{"formula": "Ba₁₈Ac₇Ga₇NiSe₃₈", "sg": "Fm3̄m", "xc": "ML-r2SCAN + spin-orbit coupling", "spin splitting ΔE_VB [meV]": 0.00}
{"formula": "Nb6S", "sg": "C2/c", "xc": "ML-r²SCAN", "phonon free energy F_ph(200 K) [meV/atom]": 15.2}
{"formula": "Cs₃Rb₂Zn₂AgSn₂", "sg": "Amm2", "xc": "ML-r²SCAN", "volume per atom [A^3/atom]": 42.7}
{"formula": "InV(PO4)2", "sg": "C2/m", "xc": "ML-r2SCAN+U shifted to the HSE06 gap", "ideal solar cell efficiency η (thickness L = 0.5 μm, direct absorption) [%]": 0.3}